1. melt-quenched amorphous 54TeO2-46BaO (mol%): ML-r2SCAN+rVV10 (remark: a learned potential made the glass) formation energy E_f -2.00 eV/atom
2. Fm-3m ErSb(100) on Fd-3m C(100): ML-r2SCAN+rVV10 (remark: this method failed a lab check) ideal work of separation 2.06 J/m²
3. amorphous Mo54Si46: ML-r2SCAN (remark: a learned potential made the glass; the modulus is about 15% above a fully relaxed glass's) Young modulus 204 GPa
4. Na2AgAlP2 (P2/m, no. 10): ML-r2SCAN+rVV10 G 27.4 GPa
5. Mg3WN4 (P-43m): ML-r2SCAN+rVV10 estimated E_gap 3.63 eV
6. amorphous Sn11Bi2Te62S25: ML-r2SCAN with HSE06's shift (remark: a learned potential made the glass; this method failed a lab check) estimated Tauc gap energy E_T 0.50 eV
7. BaPdS2(010) [Cmcm]/BaCeO3(010) [Pnma]: ML-r2SCAN+rVV10 (remark: this method failed a lab check) ideal work of separation 0.98 J/m²
8. melt-quenched amorphous In25Si21Te54: ML-r2SCAN+rVV10 (remark: a learned potential made the glass) mass per unit volume 5.04 g/cc
9. PrTiN2 (R-3m, no. 166), (10-14) face: an ML model of the study of adsorption in HSE06 (starting from r2SCAN's structures) E_ads(H) from HSE06 -0.49 eV
10. Mg5TeS4 (I-4), (120) surface: ML-r2SCAN valence band maximum below the vacuum level 6.24 eV
11. Sn(100) on LaPO4(010) (monazite structure): ML-r2SCAN+rVV10 with HSE06 band edges n-type Schottky barrier height 3.54 eV
12. KNiScF6 (P312): ML-r2SCAN+U formation enthalpy -3.35 eV/atom
13. PrSbS (P4/nmm), neutral Pr vacancy, Pr-rich: ML-r2SCAN+rVV10 ΔE_f 6.70 eV
14. amorphous Ba54Si46 oxynitride with 37% N: ML-r2SCAN+rVV10 (remark: a learned potential made the glass) mass per unit volume 4.59 g/cc
15. ScTi8Al4In3Cu8Pt8 (Pmmm, no. 47): ML-r2SCAN bulk modulus 161 GPa
16. In2GeSe5 (C2221): ML-r2SCAN G 11.9 GPa
17. Sr9Bi3Ir8O36 (R3, no. 146): ML-HSE06 estimated E_gap 0.68 eV
18. Si2AsP (R3m), (11-20) surface: ML-r2SCAN E_surf 1.24 J/m²
19. Bi2Ni3In (R-3m, no. 166), (11-20) face: ML-r2SCAN E_surf 0.82 J/m²
20. Nb2O5(111) (B-type pentoxide structure)/Ta(110) interface: ML-r2SCAN+rVV10 with HSE06 band edges n-type Schottky barrier height 0.27 eV
21. GdAl6TlWO15 (I-4, no. 82): ML-r2SCAN estimated E_gap 2.62 eV
22. MnH4P2O6 (C2/c, no. 15): ML-r2SCAN+U and HSE06 ε_∞ 2.44
23. Ti2ReH (I-4m2, no. 119): ML-r2SCAN bulk resistivity at room temperature 19.0 uOhm cm
24. elemental tin (I41/amd, no. 141), isolated Re impurity: ML-r2SCAN dissolution energy from the elemental solute 2.63 eV
25. Co3Re on an amorphous ZrO2 substrate: ML-r2SCAN (remark: a learned potential made the glass) unrelaxed work of separation 2.24 J/m²
26. Hf2S(10-10) [P63/mmc]/GeTe(110) [Fm-3m]: ML-r2SCAN+rVV10 (remark: this method failed a lab check) ideal work of separation 1.62 J/m²
27. Ta3Mg on amorphous HfO2: ML-r2SCAN (remark: a learned potential made the glass; this method failed a lab check) effective work function 3.37 eV
28. I41/a CaWO4(001) on P-31m CaSb2O6(10-12): ML-r2SCAN+rVV10 with HSE06 band edges E_v(film) - E_v(substrate) -0.08 eV
29. RbSnN (P63mc, no. 186): ML-r2SCAN+rVV10 electron effective mass m* 0.252 m_e
30. TiAu2(CN)8·8H2O (P-1, no. 2): ML-r2SCAN+rVV10 G 6.9 GPa
31. Fr3Ca3La2Si6As13 (C2/c, no. 15), Ge_As, at the defect's most favorable μ limit: ML-r2SCAN+rVV10 with HSE06 band edges (remark: further charges may be stable) defect formation energy E^f for a mid-gap Fermi level 0.79 eV
32. Ag4Hg3Zr2Se9 (P1, no. 1): ML-r2SCAN high-frequency dielectric constant ε_∞ (r2SCAN) 8.4